Estimated by a model fitted to DFT

formula; functional; remark; separation work [J/m^2]
Sr₃SnO(100) grown on LaPt₂(100); ML-estimated r2SCAN+rVV10; -; 1.7
tantalum(110) grown on SrAgP(101̄0); ML-estimated r2SCAN+rVV10; this method failed a lab check: work of separation; 2.28
Pm-3m MgPd(110) on Amm2 BaTiO3(100); ML-estimated r2SCAN+rVV10; this method failed a lab check: work of separation; 1.34
NiMnSb(110) grown on cesium oxide (0001); ML-estimated r2SCAN+rVV10; this method failed a lab check: work of separation; 0.43
NbRh₃(111) grown on niobium diantimonide (101̄); ML-estimated r2SCAN+rVV10; -; 2.66
cadmium chloride (0001) grown on cubic gallium nitride (111)B; ML-estimated r2SCAN+rVV10; -; 0.33
praseodymium dihydride (110) grown on molybdenum trioxide (100); ML-estimated r2SCAN+rVV10; this method failed a lab check: work of separation; 2.32
Pnma SrIn2O4(101) on P-3m1 HfSe2(0001); ML-estimated r2SCAN+rVV10; -; 0.27
Im-3m Nb(100) on I4/mcm Zr2Ni(101); ML-estimated r2SCAN+rVV10; -; 3.85
cubic copper(I) iodide (111)B grown on bismuth selenide (0001); ML-estimated r2SCAN+rVV10; -; 0.24
VIr₃(111) grown on titanium diantimonide (101); ML-estimated r2SCAN+rVV10; -; 3.09